# Machine-learning estimates (not calculations)

formula & space group & system & functional & remark & result \\
\hline
MoMnCr$_{2}$ & Fm$\bar{3}$m & - & ML-r²SCAN & - & formation energy per atom 0.15 eV atom⁻¹ \\
Ca$_{4}$PoSe$_{3}$ (10$\bar{1}$1) surface & R$\bar{3}$m & from the bulk band edges & ML-r²SCAN & - & ionization potential (IP) 4.30 eV \\
film of Au (001) on spinel-structured ZnAl$_{2}$O$_{4}$ (001) & - & - & ML-r2SCAN+rVV10 with HSE06 band edges & - & n-SBH 2.98 eV \\
Li4Fe3Ti3Nb5O25 & Cm & - & ML-HSE06 & - & estimated bandgap energy 3.43 eV \\
lead aluminate (PbAl$_{2}$O$_{4}$) & Fd$\bar{3}$m & lead interstitial migration, ion charge: 2, path: the easiest & ML-r2SCAN on a learned potential's paths & - & migration barrier E$_{m}$ 0.34 eV \\
D019 Ti$_{3}$Al (0001) contact on tetragonal Pb$_{2}$ZrTiO$_{6}$ (110) [perovskite (100)] & - & - & ML-r2SCAN+rVV10 with HSE06 band edges & this method failed a lab check & n-SBH 0.35 eV \\
tetragonal ZrSiS (001)/tetragonal CuBSe$_{2}$ (101) interface & - & - & ML-r2SCAN+rVV10 & this method failed a lab check & work of separation (WoS) 0.53 J m⁻² \\
Ca4MgPd5 & P4/mmm & Mg and Ca on each other's sites, charge: 0 & ML-r²SCAN & - & site-exchange energy for two neighboring atoms 0.22 eV \\
ZrO(TeO$_{3}$) & P6$_{3}$/mmc & - & ML-r2SCAN+D4 & - & formation energy per atom -2.27 eV atom⁻¹ \\
Na$_{3}$ScNp$_{2}$S$_{6}$ & C2/m & - & ML-r²SCAN & - & formation energy per atom -1.95 eV atom⁻¹ \\
InAlMnF$_{6}$ (0001) surface & P312 & from the bulk band edges & ML-HSE06 & - & ionization potential (IP) 6.29 eV \\
Sr3MgZn & Cmcm & - & ML-r²SCAN & - & bare plasma frequency ω$_{pl}$ 3.33 eV \\